Machine-learned estimates follow: all values approximate what the named method would give, and none is a calculation or measurement. Some random noise has been added.

The entry for sulfur on a lattice site next to lithium on a lattice site (S_C–Li_C) in cubic diamond (C) records the ML-predicted HSE06 binding energy (positive if they attract) (between neutral defects) as 7.42 eV.
Entry for substitutional phosphorus on the oxygen site complexed with interstitial nickel in ZnO: ML-predicted HSE06 binding energy (positive if they attract) (between neutral defects) = about 2.2 eV.
For Ca on La's site next to interstitial H in rhombohedral LaAlO3 (R-3c), the E_b (positive if bound) for neutral defects expected from ML-predicted HSE06 is 4.5 eV.
ML-predicted HSE06 predicts the binding energy (positive if they attract) (between neutral defects) for interstitial Cu next to interstitial Pt in ZrSiO4 (I41/amd) to be 1.5 eV.
In the ML-predicted HSE06 description of the S–Cl complex (S_i–Cl_O) in monoclinic ZrO2, the association energy (neutral pair from neutral constituents, > 0 is attractive) is 2.71 eV.
As for Se on O's site next to interstitial Ag in theta-Al2O3 (C2/m), the association energy (energy cost of separating the pair) for neutral pair from neutral constituents with ML-predicted HSE06 comes out at about -0.5 eV.
The short answer is that the ML-predicted HSE06 binding energy (positive if they attract) (between neutral defects) for Au on Ga's site next to Y on Ga's site in zinc-blende GaSb (F-43m) is 0.85 eV.
For the binding energy (positive if they attract) (between neutral defects) of a boron interstitial complexed with a selenium-for-nitrogen substitution in hexagonal BN, ML-predicted HSE06 yields about 3.1 eV.
This section concerns the niobium–arsenic complex (Nb<sub>i</sub>–As<sub>La</sub>) in rhombohedral lanthanum aluminium oxide (#167), whose binding energy (positive if they attract) (between neutral defects) in ML-predicted HSE06 is 5.0 eV.
Entry for Mo on Ga's site next to Sn on Ga's site in β-Ga2O3 (C2/m): ML-predicted HSE06 binding energy (positive if they attract) (between neutral defects) = 0.17 eV.
The ML-predicted HSE06 prediction for the E<sub>bind</sub> for neutral defects (energy cost of separating the pair) of a beryllium–sulfur defect pair (Be<sub>Zn</sub>–S<sub>i</sub>) in cubic ZnS is about 0.6 eV.
Going by ML-predicted HSE06, the E_b (neutral pair from neutral constituents, isolated defects minus complex) for W_Zn–Ni_i in zinc-blende ZnSe should be 1.59 eV.
ML-predicted HSE06 predicts the binding energy (energy released when two neutral defects form a neutral pair) for a defect pair in monolayer MoSe2 with Ga on the Mo sublattice next to the Na adatom to be about 1.9 eV.
The predicted pairing energy for neutral pair from neutral constituents (positive = bound) for the complex formed by Ti-site Zr and Sc in an interstitial position in anatase TiO2, using ML-predicted HSE06, is 0.4 eV.
Method: ML-predicted HSE06; property: binding energy (positive if they attract) (between neutral defects); structure: La incorporated on the Al sublattice next to Co incorporated on the Al sublattice in θ-aluminum(III) oxide (C2/m, no. 12); value: 0.80 eV.
Going by ML-predicted HSE06, the binding energy of the complex for neutral defects (positive if bound) for Li on In's site next to Mg on In's site in bixbyite In2O3 (Ia-3) should be 0.22 eV.
Going by ML-predicted HSE06, the complex binding energy (energy released on pairing) for neutral defects for Al on C's site next to Si on C's site in C (Fd-3m) should be -0.5 eV.
ML-predicted HSE06 predicts the binding energy of the complex for neutral pair from neutral constituents (energy released on pairing) for a W interstitial adjacent to a Sc interstitial defect in 2H-tungsten diselenide to be about 0.5 eV.
